Estimates, from a fitted model

For each compound: ML-estimated forbidden gap [eV]; ML-estimated Debye temperature [K]; ML-estimated atomic volume [Å^3]; ML-estimated volume modulus [GPa]; ML-estimated thermal conductivity [W m⁻¹ K⁻¹]
Mg2Os2O7 | 0.16 540 10.74 180 7.3
SnTe$_{1.19}$O$_{0.81}$ | 0.70 170 25.0 34 1.73
SiClO$_{0.04}$N$_{0.96}$ [R$\bar{3}$m] | 5.9 390 18.06 32 10.2
K$_{2}$TeBr$_{0.8}$Cl$_{5.2}$ [Fm$\bar{3}$m] | 2.3 170 29.9 16 0.54
Ag2 Se4 Sn1 Sr1 | 1.2 160 26.5 37 0.494
Bi1 Na2 P2 S7 [C2/c] | 2.0 220 23.7 24 0.85
CsPrCd$_{0.5}$Se$_{3}$Hg$_{0.5}$ | 2.3 160 32.1 27 0.51
Al$_{0.29}$Ga$_{0.71}$N | 4.0 690 11.16 200 33.7
In2 Li2 Si1 Te6 | 1.6 170 30.9 25 1.26
ScCuBa$_{0.024}$Ca$_{0.006}$O$_{2}$ | 3.9 450 12.98 140 5.2
Cs$_{0.75}$Rb$_{0.25}$TcO$_{4}$ | 3.7 180 20.1 18 1.35
La4Te3S4 | 1.3 230 28.3 56 1.70
Sr$_{2}$As$_{1.02}$Sb$_{0.98}$S$_{5}$ [P2$_{1}$] | 1.9 240 25.6 33 0.81
Ag2 Br4 Cu1 | 1.5 120 25.6 22 0.460
Co7Pb3S15 | 0.69 300 17.81 69 2.49
Na$_{0.09}$K$_{0.91}$AsSe$_{2}$ | 1.9 160 29.6 16 0.81
Ag13 As4 Br3 N10 | 1.6 180 16.97 62 0.83
Ba3Nd2Sb4S16 | 2.1 220 26.0 32 0.77
CeTl2P2S5.95O1.05 | 2.4 190 24.8 28 0.68
Ba$_{2}$As$_{0.87}$Bi$_{1.13}$Se$_{5}$ | 1.1 190 30.3 38 0.476
In2 K2 Se6 Si1 [Cc] | 2.5 170 29.7 20 0.74
LaV2BiO8 | 2.6 330 13.95 100 1.69
O6 Se1 Zn3 | 3.9 370 12.21 100 2.90
Ta$_{0.03}$Nb$_{2.97}$CuO$_{8}$ | 1.5 460 11.41 150 2.20
B0.95Ga0.05N | 5.6 1200 8.14 210 66
Zn$_{0.87}$Ca$_{0.13}$O | 3.4 390 12.60 120 6.9
Si1 Sr1 Te4 Zn1 | 1.4 180 32.0 28 0.84
Cl8 Ta1 Tl3 | 3.5 130 28.0 17 0.394
Sb$_{0.4}$Nb$_{1.6}$O$_{5}$ | 3.4 470 12.49 130 1.96
ordered Zn$_{0.5}$Hg$_{1.5}$SI$_{2}$ | 2.3 110 33.0 21 0.318
Hg1 O6 P2 Tl1 | 3.9 220 15.65 34 1.16
Ca$_{0.7}$Sr$_{0.3}$CO$_{3}$ | 6.8 450 12.12 71 1.46